However they are worded, all statements below give machine-learned estimates of the named method's results, not calculations or measurements. Some random noise has been added.

The entry for Ni(111) deposited over S at a coverage of 1/2 ML on ZrO2(100) (polar orthorhombic hafnia structure) (remark: this method failed a lab check: a work of adhesion's change between two substrates) records the ML-r2SCAN+rVV10 relaxed interfacial work of separation as 0.33 J/m².
In this work, the film-substrate work of separation (including relaxation, with the impurity remaining on the surface where it is more stable) for Ag(001) deposited over 1/2 ML of H on Ti-ended Ti5Si3(0001) (Mn5Si3 structure) (remark: not checked against measurements) at the ML-r2SCAN level is about 1.9 J/m2.
[ML-HSE06] The neutral-pair binding energy (positive when the pair is more stable than its separate neutral parts) for Cu at an interstitial site paired with interstitial Cr at nearest-neighbour distance in Ge is 0.71 eV.
Our ML-HSE06 estimate of the pair dissociation energy (energy needed to split the neutral pair into isolated neutral defects) for a single Ag interstitial in the first coordination shell of a single Nb interstitial in TiO2 (I41/amd) is 0.1 eV.
If ML-HSE06 is used for a defect pair in SiGe with the Pd_Si substitutional defect next to the Ga-on-Ge substitution, the resulting neutral complex binding energy is 0.7 eV.
The short answer is that the ML-HSE06 interstitial trapping energy for the C interstitial attached to a single Al3V defect in silicon (remark: all defects neutral) is 5.38 eV.
In this work, the segregation energy per dopant atom for the Al_i defect placed at the ScNi2Ga-on-Si(110) interface (remark: an idealized interface) at the ML-r2SCAN level is about -3.2 eV.
If ML-HSE06 is used for the nearest-neighbour configuration of an extra Fe atom between lattice sites and vanadium at a site normally held by Hf in monoclinic HfO2, the resulting pair stabilization energy (energy saved by combining two neutral defects into a neutral complex) is about 2.3 eV.
Turning to an extra Ta atom between lattice sites at the boundary between Si(001) and a film of YH2 (relaxed from COD 9009050) (remark: an idealized interface), the ML-r2SCAN interface segregation energy (lowest-energy interface site minus semiconductor bulk site) amounts to about -2.0 eV.
Using ML-r2SCAN, we find that the work of separation after relaxation for the Rh(001)/A-type sesquioxide-type La2O3(0001) junction incorporating O at a dose of 3.7e14 cm^-2 (remark: not checked against measurements) is 1.2 J/m².
At the ML-HSE06 level, the pair binding energy for Cr at an interstitial site and Hf occupying one Si site in adjacent positions in the silicon lattice (remark: all defects neutral) is about 1.5 eV.
